# Learned estimates of DFT results for known or invented materials

Ga2SiSnTe2As2 (P3m1) by ML-r2SCAN+rVV10 -> hole effective mass mh* 0.321 m0
FeHgAu2 (P4/mmm) by ML-r²SCAN -> shear modulus G 21.7 GPa
β-(AlxGa1−x)2O3 (x = 0.375)–β-AlGaO3 heterointerface grown on β-Al0.25Ga1.75O3(010) by an ML model of a dielectric-dependent hybrid+SOC (remark: this method failed a lab check) -> conduction band offset ΔEc (positive if lower in β-Al0.75Ga1.25O3) 0.31 eV
SrMg3O8 (Pa-3) by ML-r2SCAN+U -> heat of formation -1.89 eV per atom
amorphous Si0.8Zn0.2O1.8 on monolayer MoS2 by ML-r2SCAN with hybrid band edges (remark: a learned potential made the glass; this method failed a lab check) -> CBO (Si0.8Zn0.2O1.8 relative to MoS2) 2.32 eV
amorphous SiO2/HfO2 with an oxide layer of 75% Te and 25% V by ML-r²SCAN (remark: a learned potential made the glass; this method failed a lab check; the HfO2 is largely crystalline) -> threshold-voltage change (ΔVTH) -0.799 V
MnPt (Pnma) by ML-r²SCAN -> predicted bandgap energy 0.00 eV
Mg3Sc2H12 (P2/c) by ML-r²SCAN -> predicted bandgap energy 2.14 eV
TaC (100)/MoSi2N4 monolayer contact by ML-r2SCAN+rVV10 -> Wad (unrelaxed) 0.48 J/m2
CsCeSn4Hg7Se17 (P212121), (110) surface plane, from the bulk band edges by ML-HSE06 -> E_vac − E_VBM 5.82 eV
AlNi4Pt7 (Pmmm), nickel diffusing interstitially, path: the easiest by ML-r2SCAN on a learned potential's paths -> migration barrier 0.47 eV
In0.125Al0.875As0.25Sb0.75–In0.25Al0.3125Ga0.4375As0.25Sb0.75 heterointerface grown on In0.25Al0.75As(001) by ML-HSE06+SOC (remark: this method failed a lab check) -> valence band offset ΔEv (positive if lower in In0.25Al0.3125Ga0.4375As0.25Sb0.75) -0.30 eV
cubic LaSn3 (100)/delafossite PtCoO2 (0001) by ML-r2SCAN+rVV10 (remark: this method failed a lab check) -> work of interfacial separation 4.61 J/m2
InAsO3 (Pna21) by ML-r2SCAN+D4 (remark: without LO-TO splitting) -> maximum zone-center phonon frequency (no LO-TO splitting) 761 cm⁻¹
amorphous Y2O3–Al2O3 (55 mol% Y2O3, 45 mol% Al2O3) by ML-r2SCAN+rVV10 (remark: a learned potential made the glass) -> Young's modulus 120 GPa
Cu3MoO3 (C2/m) by ML-r²SCAN -> shear modulus G 33.6 GPa
Th2RhCu2 (Cmcm) by ML-r²SCAN -> heat of formation -0.43 eV per atom
Zr3Ni2Cu (Cmmm) by ML-r²SCAN -> plasma energy 4.28 eV
AgPtSi2O7 (C2) by ML-r²SCAN -> hole effective mass mh* 4.2 m0
Y10Te19 (P42/n), (001) surface plane by ML-r²SCAN -> r²SCAN ΔE_ads(H) 0.36 eV
Mg3Al4Si18Os6Ru9 (P-1) by ML-r²SCAN -> r2SCAN high-frequency relative permittivity 19.5
Na5Li3TeC6O16 (P-1) by ML-r2SCAN+rVV10 -> average electron effective mass 5.4 m0
amorphous As24Ge24Te52 by ML-r²SCAN (remark: a learned potential made the glass) -> zero-frequency dielectric constant 22.4
VB2/AlGaN2 (0001) interface by ML-r2SCAN with HSE06 band edges (remark: this method failed a lab check) -> n-type Schottky barrier 2.26 eV